These calculated values have been blurred a little, so none is exact

{"compound": "hexagonal BN", "space_group": "#194", "system": "migration of the magnesium interstitial, q = +2", "method": "approximate HSE06 hybrid DFT", "migration barrier (within the (0 0 1) plane) [eV]": 0.81}
{"compound": "α-quartz GeO₂", "space_group": "#152", "system": "migration of the chromium interstitial, q = +2, unpaired electrons: 4", "method": "approximate r2SCAN meta-GGA", "migration barrier (along [0 0 1]) [eV]": 0.45}